Machine-learning estimates, not calculations

Q: What does ML-HSE06 give for La replacing a Hf atom beside a B atom occupying a Hf site in monoclinic HfO2 (P21/c) (remark: shallow levels aren't counted)?
A: The ε(-1/-2) referenced to the valence band edge is 1.59 eV.

Task: estimate the ML-predicted HSE06 result for the Zr_Ga-H_i pair in wurtzite GaN (P63mc).
Answer: association energy for Zr_Ga(+1) + H_i(+1) → Zr_Ga–H_i(+2) -0.24 eV